Surrogate-model predictions

When Al-terminated Nb2AlC(0001) covered by Zn(0001) is calculated with surrogate r2SCAN+rVV10 (remark: this method has passed no lab check, and failed one on pairs that react), the separation work is 1.81 J m-2.